{"formula": "YScO2Se", "sg": "P3m1", "xc": "ML-r²SCAN", "static dielectric constant": 16.5}
{"formula": "Am₂BWN₂₁", "sg": "#15", "xc": "ML-r2SCANh", "static dielectric constant": 7.7}
{"formula": "CaSr₂Y₂Cu₂PtO₁₀", "sg": "#8", "xc": "ML-r2SCAN+U, with HSE06's ε∞", "static dielectric constant": 15.8}
{"formula": "Na₃Sb", "sg": "#225", "xc": "ML-r²SCAN", "static dielectric constant": 22.5}
{"formula": "Co2O", "sg": "Pn-3m", "xc": "ML-r²SCAN", "static dielectric constant": 14.5}
{"formula": "SnW₂O₆", "sg": "#15", "xc": "ML-r²SCAN", "static dielectric constant": 40.9}
{"formula": "BaAl₄S₇", "sg": "#7", "xc": "ML-HSEsol", "static dielectric constant": 12.2}
{"formula": "KV(SO₄)₂", "sg": "#12", "xc": "ML-r2SCAN+U and HSE06", "static dielectric constant": 6.9}
{"formula": "ZnAl₂Ge₂O₆", "sg": "#162", "xc": "ML-HSE", "static dielectric constant": 8.1}
{"formula": "ZnBeS2", "sg": "I-42d", "xc": "ML-HSEsol", "static dielectric constant": 7.9}
{"formula": "ordered NbCoSi₀.₇₅Sn₀.₂₅O₆", "sg": "#154", "xc": "ML-r2SCAN+U, with HSE06's ε∞", "static dielectric constant": 15.2}
{"formula": "ZrNb(VO₄)₃", "sg": "#161", "xc": "ML-r²SCAN", "static dielectric constant": 20.5}
{"formula": "La₃Dy₉Pb₂Cl₂₀", "sg": "#2", "xc": "ML-r2SCAN+rVV10 and HSE06", "static dielectric constant": 10.4}
{"formula": "PbFeNpO₆", "sg": "#163", "xc": "ML-r2SCAN+U and HSE06", "static dielectric constant": 25.6}
{"formula": "Rb4Ba4AsPb2F18", "sg": "Cm", "xc": "ML-PBEsol+U", "static dielectric constant": 12.3}
{"formula": "Sc₂Fe₄O₉", "sg": "#86", "xc": "ML-r²SCAN", "static dielectric constant": 20.8}
{"formula": "RbAlO3", "sg": "P-1", "xc": "ML-r2SCAN+U and HSE06", "static dielectric constant": 6.47}
{"formula": "BaSrCaSn3O9", "sg": "Cc", "xc": "ML-r²SCAN", "static dielectric constant": 18.2}
{"formula": "LaLuO₃", "sg": "#62", "xc": "ML-HSE", "static dielectric constant": 32.7}
{"formula": "ZnIn₂SnP₄", "sg": "#121", "xc": "ML-r²SCAN", "static dielectric constant": 12.8}
{"formula": "BaHfBeF₈", "sg": "#166", "xc": "ML-r²SCAN", "static dielectric constant": 8.8}
{"formula": "GdTiNbO6", "sg": "Pnc2", "xc": "ML-r²SCAN", "static dielectric constant": 33.3}
{"formula": "LiNbMoO₆", "sg": "#1", "xc": "ML-r²SCAN", "static dielectric constant": 22.3}
{"formula": "BaPaO₃", "sg": "#221", "xc": "ML-r2SCANh", "static dielectric constant": 29.8}
{"formula": "Rb₄Ni₃Ti₅O₁₆", "sg": "#8", "xc": "ML-r2SCAN+U, with HSE06's ε∞", "static dielectric constant": 16.8}
{"formula": "C₉H₁₈Cl₄N₃O₂P₃", "sg": "#2", "xc": "ML-r²SCAN", "static dielectric constant": 3.95}
{"formula": "NaBaAs", "sg": "P-62m", "xc": "ML-r2SCAN and r2SCAN+rVV10", "static dielectric constant": 17.3}
{"formula": "LuY₂O₂Se₂Br", "sg": "#107", "xc": "ML-r²SCAN", "static dielectric constant": 18.2}
{"formula": "Sr3Ga3NbSi2O14", "sg": "P-1", "xc": "ML-r²SCAN", "static dielectric constant": 13.2}
{"formula": "Ag₇AsIBrO₅", "sg": "#1", "xc": "ML-r²SCAN", "static dielectric constant": 12.2}
{"formula": "ordered Cs₀.₅Li₀.₅MgCO₃F", "sg": "#189", "xc": "ML-r²SCAN", "static dielectric constant": 6.7}
{"formula": "Zn₂Ru₂O₇", "sg": "#227", "xc": "ML-r2SCAN and HSE06", "static dielectric constant": 46.2}